# Learned estimates of DFT results for real and hypothetical materials (not first-principles results)

compound & space group & system & theory & remark & result \\
\hline
argyrodite Cu$_{8}$SiSe$_{6}$ & #31 & - & ML-r²SCAN & - & direction-averaged phonon thermal conductivity of the isotopically pure crystal at 300 K from the Boltzmann transport equation with r2SCAN 0.53 W/(m·K) \\
LaGa$_{2}$ (10-12) on LiO (10-10), coincidence cell 2 & - & - & ML-r2SCAN+rVV10 with HSE06 band edges & this method failed a lab check & n-SBH 1.31 eV \\
AgInBr4 & P2/c & (100) surface & ML-r2SCAN+D4 & - & IP 6.65 eV \\
hexagonal ScW$_{4}$C$_{5}$ & #194 & - & ML-r²SCAN & - & elastic shear modulus 230 GPa \\